In place of calculations or measurements, all entries below give a machine-learned model's estimate of what the named method would yield. Some random noise has been added.

Next is a sodium atom occupying an indium lattice site neighboring a hydrogen atom occupying an oxygen lattice site in ZnGaInO$_4$ (P2/m, long-range-ordered alloy), where ML-predicted hybrid DFT (HSE06) puts the complex binding energy for neutral defects (isolated defects minus complex) at about 1.0 eV.
For a complex of La at a substitutional site and Nb in an interstitial position in germanium, we find the ML-predicted hybrid DFT (HSE06) binding energy (neutral defects, energy released on pairing) to be 2.1 eV.
The ML-predicted DFT (r2SCAN) result for the interfacial work of separation (both surfaces relaxed, impurity retained by the one that binds it more strongly) of Fe(110) deposited over an amount of oxygen equivalent to 2/3 ML on rock salt-type CaO(001) (remark: not checked against measurements) is about 0.6 J/m2.
ML-predicted hybrid DFT (HSE06) binding energy (positive if they attract) (between neutral defects) for the tungsten-ruthenium pair (W_i–Ru_i) in monoclinic ZrO2: 0.63 eV.
Question: For a Pd–Sc defect pair ($\mathrm{Pd_{Si}}$–$\mathrm{Sc_{Ge}}$) in zinc-blende SiGe (long-range-ordered alloy), what is the binding energy of the complex for neutral pair from neutral constituents (energy cost of separating the pair) in ML-predicted hybrid DFT (HSE06)? Answer: 1.9 eV.
Our ML-predicted hybrid DFT (HSE06) estimate of the complex binding energy (neutral defects, positive if bound) for Au on Si's site next to interstitial H in 3C-SiC (F-43m) is 2.64 eV.
We report the ML-predicted r²SCAN+rVV10 interfacial work of separation (both surfaces relaxed, impurity retained by the one that binds it more strongly) for rock salt-type ZrN(110) coated with Ni(111), with zirconium at 11.3 atoms per nm² at the boundary (remark: this method has passed no lab check, and failed one on pairs that react) as 4.12 J/m2.
Question: For the Cu-Pd pair (Cu_Ge–Pd_i) in diamond-cubic Ge (Fd-3m, cubic), what is the complex binding energy for neutral pair from neutral constituents (isolated defects minus complex) in ML-predicted hybrid DFT (HSE06)? Answer: 1.6 eV.
If you need the binding energy Eb for neutral pair from neutral constituents (energy cost of separating the pair) for the Ru-Cl pair (Ru_i–Cl_i) in zinc-blende gallium phosphide (F-43m), ML-predicted hybrid DFT (HSE06) gives about 1.6 eV.
ML-predicted r²SCAN+rVV10 | an interface holding boron at a coverage of 1/2 ML between Tl(0001) and rock salt-type TiC(001) (remark: this method has passed no lab check, and failed one on pairs that react) | film-substrate work of separation (including relaxation, with the impurity remaining on the surface where it is more stable) | 1.2 J/m2
Estimated dopant segregation energy (positive if the dopant prefers the semiconductor interior to every interface site) for the silicon-on-Ge substitution at the NiB (relaxed from COD 9008947)/Ge(110) interface (remark: an idealized interface) (ML-predicted DFT (r2SCAN)): -0.2 eV.
We consider interstitial Au next to interstitial Li in HfO2 (Pca21), for which the ML-predicted hybrid DFT (HSE06) E_b (energy cost of separating the pair) for neutral pair from neutral constituents is 3.25 eV.
Within ML-predicted DFT (r2SCAN), the relaxed separation work for Rh(111) bonded to monoclinic tungsten trioxide-type WO3(010) with 9.0e14 atoms/cm² of carbon in between (remark: not checked against measurements) comes to 0.5 J/m2.
Note on one nitrogen atom in place of a host Si atom at an interface site in the HfGe/Si(111) stack (remark: an idealized interface): segregation energy (best interface site versus semiconductor bulk, negative values favour pile-up) with ML-predicted DFT (r2SCAN) is -3.4 eV.
Result for one arsenic atom in place of a host Si atom placed at the Lu3Si5-on-Si(111) interface (remark: an idealized interface), ML-predicted DFT (r2SCAN) level, segregation energy per atom (most stable interface position minus a position inside the semiconductor): -0.9 eV.
With the ML-predicted DFT (r2SCAN) functional, the segregation energy (best interface site versus semiconductor bulk, negative values favour pile-up) for bismuth on the Si sublattice sitting between the Zn film and the SiGe(110) surface (remark: an idealized interface) works out to about -1.36 eV.
Using ML-predicted hybrid DFT (HSE06), we find that the binding energy of the complex for neutral pair from neutral constituents (isolated defects minus complex) for the (Va_{Se} + Sb_{Se}) complex in ZnSe is 2.14 eV.
